crystal & functional & remark & barrier height for holes going from the first layer to the second layer [eV] \\
\hline
SrSnO3/BaHf0.25Ge0.75O3 on SrZrO3(001) & an ML model of a dielectric-dependent hybrid + spin-orbit coupling & this method failed a lab check & -0.68 \\
SrZr$_{0.75}$Hf$_{0.25}$O$_{3}$–SrGeO$_{3}$ heterointerface on SrZrO$_{3}$(001) & an ML model of a dielectric-dependent hybrid + spin-orbit coupling & this method failed a lab check & -0.79 \\
PbZr$_{0.75}$Sn$_{0.25}$O$_{3}$–SrZr$_{0.25}$Sn$_{0.75}$O$_{3}$ heterointerface on LaGa$_{0.25}$Sc$_{0.75}$O$_{3}$(001) & an ML model of a dielectric-dependent hybrid + spin-orbit coupling & this method failed a lab check & 1.34 \\
KNb$_{0.75}$Sb$_{0.25}$O$_{3}$–AgNbO$_{3}$ heterointerface on CaTiO$_{3}$(001) & an ML model of a dielectric-dependent hybrid + spin-orbit coupling & this method failed a lab check & -1.39 \\
La$_{0.5}$In$_{0.5}$ScO$_{3}$–SrGeO$_{3}$ heterointerface on KTaO$_{3}$(001) & an ML model of a dielectric-dependent hybrid + spin-orbit coupling & this method failed a lab check & -0.11 \\
SrSn$_{0.5}$Ti$_{0.5}$O$_{3}$–KNbO$_{3}$ heterointerface on CaZr$_{0.75}$Ti$_{0.25}$O$_{3}$(001) & an ML model of a dielectric-dependent hybrid + spin-orbit coupling & this method failed a lab check & -0.40 \\
Ba$_{0.5}$Ca$_{0.5}$Hf$_{0.25}$Sn$_{0.75}$O$_{3}$–PbTiO$_{3}$ heterointerface on Sr$_{0.5}$Ca$_{0.5}$TiO$_{3}$(001) & an ML model of a dielectric-dependent hybrid + spin-orbit coupling & this method failed a lab check & -1.91 \\
β-Al$_{0.75}$In$_{0.5}$Ga$_{0.75}$O$_{3}$–β-Al$_{1.5}$In$_{0.25}$Ga$_{0.25}$O$_{3}$ heterointerface on β-Ga$_{2}$O$_{3}$(010) & an ML model of a dielectric-dependent hybrid + spin-orbit coupling & this method failed a lab check & 0.23 \\
β-Ga$_{2}$O$_{3}$–β-(Al$_{0.625}$Ga$_{0.375}$)$_{2}$O$_{3}$ heterointerface on β-Al$_{1.25}$In$_{0.25}$Ga$_{0.5}$O$_{3}$(001) & an ML model of a dielectric-dependent hybrid + spin-orbit coupling & this method failed a lab check & 0.19 \\
SrZr$_{0.5}$Ti$_{0.5}$O$_{3}$–SrZr$_{0.75}$Hf$_{0.25}$O$_{3}$ heterointerface on BaSnO$_{3}$(001) & an ML model of a dielectric-dependent hybrid + spin-orbit coupling & this method failed a lab check & 0.40 \\
β-Al$_{0.25}$In$_{0.5}$Ga$_{1.25}$O$_{3}$–β-AlIn$_{0.25}$Ga$_{0.75}$O$_{3}$ heterointerface on β-Al$_{0.25}$Ga$_{1.75}$O$_{3}$(010) & an ML model of a dielectric-dependent hybrid + spin-orbit coupling & this method failed a lab check & 0.24 \\
PbSn$_{0.25}$Ti$_{0.75}$O$_{3}$–LaScO$_{3}$ heterointerface on LaScO$_{3}$(001) & an ML model of a dielectric-dependent hybrid + spin-orbit coupling & this method failed a lab check & 0.91 \\
PbSn$_{0.5}$Ti$_{0.5}$O$_{3}$–K$_{0.5}$Na$_{0.5}$TaO$_{3}$ heterointerface on LaScO$_{3}$(001) & an ML model of a dielectric-dependent hybrid + spin-orbit coupling & this method failed a lab check & 0.72 \\
β-Al0.75Ga1.25O3/β-Al0.75In0.25GaO3 on β-Ga2O3(010) & an ML model of a dielectric-dependent hybrid + spin-orbit coupling & this method failed a lab check & 0.00 \\
β-Al$_{1.5}$In$_{0.25}$Ga$_{0.25}$O$_{3}$–β-Al$_{0.25}$In$_{0.5}$Ga$_{1.25}$O$_{3}$ heterointerface on β-Al$_{0.5}$Ga$_{1.5}$O$_{3}$($\bar{2}$01) & an ML model of a dielectric-dependent hybrid + spin-orbit coupling & this method failed a lab check & -0.58 \\
Ba$_{0.5}$Sr$_{0.5}$HfO$_{3}$–SrGeO$_{3}$ heterointerface on La$_{0.5}$Y$_{0.5}$ScO$_{3}$(001) & an ML model of a dielectric-dependent hybrid + spin-orbit coupling & this method failed a lab check & -0.59 \\
Sr$_{0.5}$Pb$_{0.5}$TiO$_{3}$–SrSnO$_{3}$ heterointerface on SrTiO$_{3}$(001) & an ML model of a dielectric-dependent hybrid + spin-orbit coupling & this method failed a lab check & 1.87 \\
β-AlIn0.25Ga0.75O3/β-Al1.25In0.25Ga0.5O3 on β-In0.25Ga1.75O3(010) & an ML model of a dielectric-dependent hybrid + spin-orbit coupling & this method failed a lab check & 0.06 \\
Ba0.5Ca0.5Zr0.75Ge0.25O3/SrHf0.25Sn0.75O3 on SrTiO3(001) & an ML model of a dielectric-dependent hybrid + spin-orbit coupling & this method failed a lab check & 0.32 \\
BaHf$_{0.5}$Ti$_{0.5}$O$_{3}$–BaHf$_{0.5}$Sn$_{0.5}$O$_{3}$ heterointerface on SrSnO$_{3}$(001) & an ML model of a dielectric-dependent hybrid + spin-orbit coupling & this method failed a lab check & 0.44 \\
Ba$_{0.5}$Pb$_{0.5}$Hf$_{0.75}$Sn$_{0.25}$O$_{3}$–KTaO$_{3}$ heterointerface on BiScO$_{3}$(001) & an ML model of a dielectric-dependent hybrid + spin-orbit coupling & this method failed a lab check & 0.49 \\
Ca$_{0.5}$Pb$_{0.5}$Hf$_{0.25}$Sn$_{0.75}$O$_{3}$–La$_{0.5}$Y$_{0.5}$ScO$_{3}$ heterointerface on SrZr$_{0.75}$Ge$_{0.25}$O$_{3}$(001) & an ML model of a dielectric-dependent hybrid + spin-orbit coupling & this method failed a lab check & 0.72 \\
PbSnO$_{3}$–SrHf$_{0.5}$Sn$_{0.5}$O$_{3}$ heterointerface on LaScO$_{3}$(001) & an ML model of a dielectric-dependent hybrid + spin-orbit coupling & this method failed a lab check & 1.16 \\
SrSnO$_{3}$–AgTaO$_{3}$ heterointerface on Ba$_{0.5}$Pb$_{0.5}$Zr$_{0.5}$Sn$_{0.5}$O$_{3}$(001) & an ML model of a dielectric-dependent hybrid + spin-orbit coupling & this method failed a lab check & -1.00 \\
β-Ga2O3/β-Al0.25Ga1.75O3 on β-AlGaO3(−201) & an ML model of a dielectric-dependent hybrid + spin-orbit coupling & this method failed a lab check & 0.03 \\
β-(Al$_{0.75}$In$_{0.25}$)$_{2}$O$_{3}$–β-(In$_{0.25}$Ga$_{0.75}$)$_{2}$O$_{3}$ heterointerface on β-Al$_{0.75}$Ga$_{1.25}$O$_{3}$($\bar{2}$01) & an ML model of a dielectric-dependent hybrid + spin-orbit coupling & this method failed a lab check & -0.37 \\
Ba$_{0.5}$Sr$_{0.5}$HfO$_{3}$–BaSn$_{0.25}$Ti$_{0.75}$O$_{3}$ heterointerface on SrHfO$_{3}$(001) & an ML model of a dielectric-dependent hybrid + spin-orbit coupling & this method failed a lab check & -0.60 \\
La$_{0.5}$Y$_{0.5}$ScO$_{3}$–NaTaO$_{3}$ heterointerface on Sr$_{0.5}$Ca$_{0.5}$TiO$_{3}$(001) & an ML model of a dielectric-dependent hybrid + spin-orbit coupling & this method failed a lab check & 0.41 \\
β-Al$_{0.25}$In$_{0.25}$Ga$_{1.5}$O$_{3}$–β-Al$_{0.5}$In$_{0.5}$GaO$_{3}$ heterointerface on β-Al$_{1.25}$Ga$_{0.75}$O$_{3}$(010) & an ML model of a dielectric-dependent hybrid + spin-orbit coupling & this method failed a lab check & -0.22 \\
LaAl$_{0.5}$Lu$_{0.5}$O$_{3}$–BaSnO$_{3}$ heterointerface on BaZr$_{0.75}$Sn$_{0.25}$O$_{3}$(001) & an ML model of a dielectric-dependent hybrid + spin-orbit coupling & this method failed a lab check & 0.72 \\
PbHf$_{0.75}$Ti$_{0.25}$O$_{3}$–Ba$_{0.5}$Sr$_{0.5}$TiO$_{3}$ heterointerface on KTaO$_{3}$(001) & an ML model of a dielectric-dependent hybrid + spin-orbit coupling & this method failed a lab check & 0.64 \\
β-Ga$_{2}$O$_{3}$–β-(Al$_{0.75}$In$_{0.25}$)$_{2}$O$_{3}$ heterointerface on β-In$_{0.25}$Ga$_{1.75}$O$_{3}$(001) & an ML model of a dielectric-dependent hybrid + spin-orbit coupling & this method failed a lab check & 0.33 \\